Throughout this document, values are a machine-learned model's estimates of what the named functional would produce, not calculations or measurements. Some random noise has been added.

For N on Sb's site next to S on Sb's site in zinc-blende GaSb (F-43m), the binding energy (positive if they attract) (between neutral defects) at the ML-estimated hybrid DFT (HSE06) level of theory is 0.6 eV.
For the N–P complex (N$_{O}$–P$_{O}$) in MgO, we find the ML-estimated hybrid DFT (HSE06) E$_b$ (neutral defects, energy cost of separating the pair) to be 0.1 eV.
Based on ML-estimated hybrid DFT (HSE06), the binding energy of the complex (neutral pair from neutral constituents, > 0 is attractive) for the Ba–Nb complex (Ba(Mg)–Nb(i)) in cubic MgO (Fm-3m, no. 225) is estimated at 1.6 eV.
For the pairing energy (positive if bound) for neutral defects for a nickel substitutional on boron adjacent to the sodium interstitial in c-boron nitride, the ML-estimated hybrid DFT (HSE06) value is about 2.1 eV.
The value we adopt for the ML-estimated hybrid DFT (HSE06) association energy (energy released on pairing, with all species neutral) of Sc occupying one Mo site immediately neighbouring Te at a site normally held by S in MoS<sub>2</sub> monolayer is about 0.65 eV.
For the As-H pair (As_Te–H_i) in cubic ZnTe, the ML-estimated hybrid DFT (HSE06) binding energy (positive if they attract) (between neutral defects) is 2.40 eV.
For a Re_Hf-Te_O pair in HfSiO4 (I4_1/amd), the pairing energy for neutral pair from neutral constituents (energy released on pairing) at the ML-estimated hybrid DFT (HSE06) level of theory is about 2.4 eV.
The ML-estimated hybrid DFT (HSE06) pair dissociation energy (energy needed to split the neutral pair into isolated neutral defects) for a complex of the Br-on-Se substitution and a vacant W site at nearest-neighbour separation in WSe<sub>2</sub> monolayer is about 1.9 eV.
System: the Co–Ba complex (Coᵢ–Ba_Zn) in zinc-blende ZnS (F-43m); functional: ML-estimated hybrid DFT (HSE06); binding energy (neutral defects, positive if bound): 0.33 eV.
The complex binding energy (positive = bound) for neutral defects obtained with ML-estimated hybrid DFT (HSE06) for Cl on P's site next to interstitial Au in zinc-blende InP (F-43m) is 1.35 eV.
The ML-estimated hybrid DFT (HSE06) result for the binding energy (positive if they attract) (between neutral defects) of Nb on W's site next to interstitial Nb in 2H-WS2 (P63/mmc) is 1.8 eV.
